formula  symmetry  system  method  remark  result
MgAl2SnAs4  I-42m  -  ML-HSEsol  without LO-TO splitting  top zone-centre optical mode 365 cm^-1
Cr4As3  C2/m  (20-1) surface  ML-r²SCAN  -  E_vac − EF 4.4 eV
LiTm3Pb2Au3  R-3m  (01-12) surface  ML-r²SCAN  -  surface energy 1.0 J/m2
Co2TiSi2  P-3m1, trigonal  -  ML-LDA  -  B0 208 GPa
amorphous Ge43Te30Ti20Ta7 oxide  -  -  ML-r2SCAN+rVV10  a learned potential made the glass  ρ 4.8 g cm⁻³
Sb/AlN(000-1)  -  -  ML-r2SCAN with HSE06 band edges  this method failed a lab check  n-SBH 2.9 eV
Co14Sc14O37  P1, triclinic  -  ML-r²SCAN  -  estimated VBM–CBM gap 0.5 eV
LuPd(110) on a CaPdF6(01-12) substrate  -  -  ML-r2SCAN+rVV10 with HSE06 band edges  this method failed a lab check  n-SBH 1.0 eV
D8m W5Si3  -  neutral silicon vacancy (V_Si), Si-rich  ML-r²SCAN  -  E_form 1.0 eV
a-Sb84Te4Se12 (at.%)  -  -  ML-r2SCAN+rVV10  a learned potential made the glass  elastic modulus 29 GPa
LaAlO3(11−20)/Cd(0001) interface  -  -  ML-r2SCAN+rVV10 with HSE06 band edges  -  n-SBH 1.2 eV
Bi(0001) on LaScO3(010) (orthorhombic perovskite structure)  -  -  ML-r2SCAN+rVV10  this method failed a lab check  work of separation 0.8 J/m2
Ni(100)/ZrS3 monolayer contact  -  -  ML-r2SCAN+rVV10  -  unrelaxed W_sep 3.8 J/m2
Pm-3m LaAlO3(110) on F-43m GaAs(100)  -  -  ML-r2SCAN+rVV10 with HSE06 band edges  -  valence band step from GaAs to LaAlO3 -3.6 eV
In0.5Ga0.5Sb/AlP on InP(001)  -  -  ML-HSE06 with spin–orbit coupling  this method failed a lab check  conduction band step from In0.5Ga0.5Sb to AlP -0.3 eV
(10-1)-oriented GaRu3O9 surface  P21/m, monoclinic  from the bulk band edges  ML-r²SCAN  -  ionization potential (IP) 6.8 eV
ScPm3  I4/mmm  (101) surface  ML-r²SCAN  -  E_vac − EF 3.0 eV
(011)-oriented kotoite-type Co3(BO3)2 surface  -  from the bulk band edges  ML-HSE06  -  ionization potential (IP) 6.6 eV
MoB  Cmcm, orthorhombic  -  ML-r2SCAN, quasi-harmonic to first order  -  direction-averaged linear expansion coefficient αL(300 K) computed with the r2SCAN functional 6 10⁻⁶/K
Sr3CaThZrV2O13  R3, rhombohedral  -  ML-r²SCAN  without LO-TO splitting  top zone-centre optical mode 841 cm^-1
Ni2GaSO4  R3  at 300 K  ML-r2SCAN+U  -  lattice thermal conductivity κl in the absence of isotopic disorder 7 W/m-K
NiCo2S4  P4122, tetragonal  -  ML-optB86b-vdW  -  estimated VBM–CBM gap 0.0 eV
(10-10)-oriented AlSb surface  P63mc, hexagonal  -  an ML model of the study of adsorption in HSE06+D4 (starting from r2SCAN's structures)  -  ΔE_H* (HSE06+D4) 0.5 eV
a-(TiO2)0.779(TeO2)0.168(Nb2O5)0.053  -  -  ML-r2SCAN+rVV10  a learned potential made the glass  formation energy E_f -2.9 eV per atom
(100)-oriented Te2TiSe3 surface  P-43m, cubic  -  ML-r²SCAN  -  surface energy 0.1 J/m2
CdGa2Te6MoPt  Cmc21, orthorhombic  neutral cadmium vacancy (V_Cd), Cd-rich  ML-r²SCAN  -  E_form 1.5 eV
double-layer TaPd2Te3  -  -  ML-r2SCAN+rVV10  this method failed a lab check  work of separation 0.37 J/m2
RbCl(110)/Ba2ZnAs2(010) interface  -  -  ML-r2SCAN+rVV10 with HSE06 band edges  -  valence band step from Ba2ZnAs2 to RbCl -4.6 eV
Re(0001)/arsenene monolayer contact  -  -  ML-r2SCAN+rVV10 with HSE06 band edges  this method failed a lab check  n-SBH 0.7 eV
CdGa2Se4  I422, tetragonal  at 300 K  ML-r2SCAN+rVV10  -  lattice thermal conductivity κl in the absence of isotopic disorder 3 W/m-K
AgZnAuI4  I-4, tetragonal  -  ML-HSE06  -  estimated VBM–CBM gap 2.7 eV
a-Mg20Bi6As10Se64 (at.%)  -  -  ML-r2SCAN+rVV10  a learned potential made the glass  elastic modulus 25 GPa